Surrogate-model predictions

With ML-estimated r2SCAN+rVV10, we obtain for the LaCuO₃ (101̄4)/HfMo₂ (100) interface a work of separation of 5.01 J/m².
Calculations on the LiTl (100)/ZnF₂ (101) interface with ML-estimated r2SCAN+rVV10 (remark: this method failed a lab check: work of separation) yield a work of separation of 1.84 J/m².
With ML-estimated r2SCAN+rVV10, we obtain for the OsP₂ (010)/CaZn₂P₂ (101̄1) interface a work of separation of 0.82 J/m².
With ML-estimated r2SCAN+rVV10, we obtain for the Ti₂C (100)/SrGa₄ (112) interface a work of separation of 2.36 J/m².
With ML-estimated r2SCAN+rVV10, we obtain for the Gd₃NbO₇ (010)/SrO (100) interface a work of separation of 0.76 J/m².
Calculations on the MgPd (100)/Cs₂PbCl₆ (110) interface with ML-estimated r2SCAN+rVV10 (remark: this method failed a lab check: work of separation) yield a work of separation of 2.03 J/m².
Calculations on Fm-3m LiH(100) on Pm-3m KMgF3(110) with ML-estimated r2SCAN+rVV10 yield a work of separation of 0.45 J/m².
Calculations on the β-W (100)/SiSe₂ (110) interface with ML-estimated r2SCAN+rVV10 (remark: this method failed a lab check: work of separation) yield a work of separation of 1.9 J/m².
With ML-estimated r2SCAN+rVV10, we obtain for the Sr (101̄1)/MgPd (110) interface a work of separation of 1.51 J/m².
With ML-estimated r2SCAN+rVV10, we obtain for the V₃Si (110)/HfIr₃ (110) interface a work of separation of 7.07 J/m².
With ML-estimated r2SCAN+rVV10, we obtain for the TiAl (001)/IrP₃ (110) interface (remark: this method failed a lab check: work of separation) a work of separation of 4.09 J/m².
Calculations on I4/mcm Ta2B(001) on Pbcm CaNb2O4(100) with ML-estimated r2SCAN+rVV10 (remark: this method failed a lab check: work of separation) yield a work of separation of 1.94 J/m².
Calculations on the Cr₃C₂ (001)/Pd₄Se (100) interface with ML-estimated r2SCAN+rVV10 yield a work of separation of 4.43 J/m².
Calculations on the TbMg (100)/HoTl (111) interface with ML-estimated r2SCAN+rVV10 yield a work of separation of 2.37 J/m².
With ML-estimated r2SCAN+rVV10, we obtain for the Ni₃S₂ (101̄1)/Ca₃Ti₂O₇ (100) interface (remark: this method failed a lab check: work of separation) a work of separation of 1.14 J/m².
With ML-estimated r2SCAN+rVV10, we obtain for Cmcm ScGe2(010) on Pm-3m CsAu(100) (remark: this method failed a lab check: work of separation) a work of separation of 1.14 J/m².